Machine-learning estimates, not calculations

{"compound": "silicon", "system": "interstitial O in the first coordination shell of Ag at a site normally held by Si", "method": "ML-estimated HSE06", "binding energy for Ag_Si(-1) + O_i(0) → Ag_Si–O_i(-1) [eV]": 0.5}
{"compound": "tetragonal SrTiO3", "system": "Ge on Ti's site next to P on Sr's site", "method": "ML-estimated HSE06", "complex binding energy for total charge +1 [eV]": 0.04}
{"compound": "rock-salt MgO", "system": "Sr on the Mg site beside a Li_Mg substitution", "method": "ML-predicted HSE06", "binding energy of the neutral pair [eV]": 0.62}
{"compound": "diamond", "system": "one S atom in place of a host C atom in the first coordination shell of substitutional Se on the C site", "method": "ML-predicted HSE06", "reaction energy gain for S_C(-1) + Se_C(0) → S_C–Se_C(-1) [eV]": 3.16}
{"compound": "3C-SiC", "space_group": "F-43m", "system": "complex of B at a site normally held by C and Au on the C sublattice at nearest-neighbour separation", "method": "ML-predicted HSE06", "binding energy for all-neutral constituents [eV]": 1.37}
{"compound": "Hf0.5Zr0.5O2 in hafnia's polar orthorhombic form, with Hf and Zr in alternate (001) planes", "system": "gallium substituting for oxygen next to scandium at a zirconium site", "method": "surrogate HSE06", "binding energy of the -1 complex [eV]": 0.34}
{"compound": "zinc-blende ZnSe", "system": "Ti occupying one Zn site and Na occupying one Zn site side by side", "method": "ML-estimated HSE06", "binding energy when E_F lies at the valence band's top [eV]": 0.82}
{"compound": "zinc-blende GaP", "space_group": "F-43m", "system": "Al on Ga's site next to Al on Ga's site", "method": "ML-predicted HSE06", "Fermi-level-dependent binding energy at the valence band's top [eV]": -0.01}
{"compound": "monoclinic ZrO2", "system": "one Ge atom in place of a host Zr atom adjacent to Mo on the Zr sublattice", "method": "surrogate HSE06", "defect-pair binding energy for Ge_Zr(+1) + Mo_Zr(+2) → Ge_Zr–Mo_Zr(+3) [eV]": -0.01}
{"compound": "polar orthorhombic HfO2", "system": "complex of B on the Hf site and a Ti_Hf substitution", "method": "ML-HSE06", "binding energy when E_F lies at the host's own trapped hole's level [eV]": 0.29}
{"compound": "bixbyite In2O3", "system": "nearest-neighbour pair of Al occupying one In site and a single Cl interstitial", "method": "ML-estimated HSE06", "complex binding energy with E_F at the host's own trapped hole's level [eV]": 0.18}
{"compound": "wurtzite GaN", "system": "Ga vacancy beside Y in place of one Ga atom", "method": "ML-HSE06", "pair binding energy for a Fermi level at the conduction band's bottom [eV]": 0.57}
{"compound": "cubic BN", "system": "Ga on B's site next to interstitial C", "method": "estimated HSE06", "binding energy for E_F pinned at the conduction band's bottom [eV]": 1}
{"compound": "rutile SnO2", "system": "complex of one H atom in an interstitial position and Hf on the Sn sublattice at nearest-neighbour separation", "method": "surrogate HSE06", "binding energy for E_F pinned at the valence band's top [eV]": 0.01}
{"compound": "zinc-blende SiGe", "system": "Sb on Si's site next to interstitial F, an ordered alloy", "method": "surrogate HSE06", "energy gain upon Sb_Si(+1) + F_i(+1) → Sb_Si–F_i(+2) [eV]": -0.32}
{"compound": "alpha-Al2O3", "space_group": "R-3c", "system": "one Ga atom in place of a host Al atom immediately neighbouring the S_O substitutional defect", "method": "ML-estimated HSE06", "binding energy (attraction positive) for Ga_Al(0) + S_O(+4) → Ga_Al–S_O(+4) [eV]": 0.47}
{"compound": "CuAu-I ordered InGaAs2", "space_group": "P-4m2", "system": "Cd substituting for Ga paired with a Cr_i interstitial, an ordered alloy", "method": "surrogate HSE06", "binding energy (positive if they attract) (Cd_Ga(-1) + Cr_i(+1) → Cd_Ga–Cr_i(0)) [eV]": 0.47}
{"compound": "diamond-cubic Ge", "space_group": "Fd-3m", "system": "nearest-neighbor pair of a Mn interstitial and a Cl_i interstitial", "method": "ML-estimated HSE06", "complex binding energy with E_F at mid-gap [eV]": 0.62}
{"compound": "bulk 2H-WSe2", "system": "substitutional Sn on the W sublattice paired with an extra, interstitial F atom", "method": "estimated HSE06", "binding energy (positive if they attract) (Sn_W(0) + F_i(-1) → Sn_W–F_i(-1)) [eV]": 0.1}
{"compound": "crystalline InGaZnO4, with Ga and Zn ordered in rows", "system": "Be on In's site next to O on Ga's site", "method": "ML-predicted HSE06", "binding energy (positive if they attract) (Fermi level at the conduction band's bottom) [eV]": 0.1}
{"compound": "beta-Ga2O3", "space_group": "C2/m", "system": "Sc in place of one Ga atom next to an O interstitial", "method": "ML-HSE06", "charge-neutral pair binding energy [eV]": 0.37}
{"compound": "CaF2", "space_group": "Fm-3m", "system": "C on the F sublattice and the F interstitial on neighbouring sites", "method": "surrogate HSE06", "binding energy (positive if they attract) (C_F(0) + F_i(-1) → C_F–F_i(-1)) [eV]": 1.31}
{"compound": "wurtzite AlN", "system": "one P atom in place of a host N atom and one N atom in an interstitial position side by side", "method": "ML-predicted HSE06", "charge-neutral pair binding energy [eV]": 0.72}
{"compound": "zinc-blende CdTe", "space_group": "F-43m", "system": "complex of B substituting for Cd and a vacant Cd site", "method": "estimated HSE06", "stabilization energy of the pair in B_Cd(+1) + v_Cd(-2) → B_Cd–v_Cd(-1) [eV]": 0.65}
{"compound": "rhombohedral LaAlO3", "system": "Hf_La-Mo_Al pair", "method": "ML-HSE06", "pair binding energy (Hf_La(0) + Mo_Al(-1) + e⁻ → Hf_La–Mo_Al(-2)) [eV]": 0.71}
{"compound": "wurtzite BeO", "space_group": "P63mc", "system": "complex of C at a site normally held by Be and the Br_O substitutional defect at nearest-neighbour separation", "method": "ML-predicted HSE06", "stabilization energy of the pair in Br_O(0) + C_Be(-2) → Br_O–C_Be(-2) [eV]": 4.8}
{"compound": "tetragonal GeO2", "system": "complex of Mn substituting for Ge and one H atom in an interstitial position at nearest-neighbour separation", "method": "ML-estimated HSE06", "binding energy at E_F = mid-gap [eV]": 0.21}
{"compound": "hafnon (HfSiO4)", "system": "Lu in place of one Hf atom paired with Sc replacing a Hf atom", "method": "ML-HSE06", "complex binding energy with E_F at the valence band's top [eV]": 0.35}
{"compound": "α-quartz SiO2", "system": "one S atom in place of a host O atom with the P_O substitutional defect as its nearest neighbour", "method": "ML-HSE06", "fixed-charge binding energy (q = +3) [eV]": 1.32}
{"compound": "rutile TiO2", "system": "single Cl atom replacing O paired with a vacant O site at nearest-neighbour distance", "method": "estimated HSE06", "defect-pair binding energy for Cl_O(+1) + v_O(0) → Cl_O–v_O(+1) [eV]": 0.02}
{"compound": "bulk 2H-MoS2", "system": "Ca_Mo substitution next to Se at a S site", "method": "ML-HSE06", "pair binding energy at total charge 0 [eV]": 0.24}
{"compound": "zinc-blende GaSb", "system": "Al on Ga's site next to Zn on Ga's site", "method": "ML-HSE06", "binding energy for E_F pinned at mid-gap [eV]": -0.02}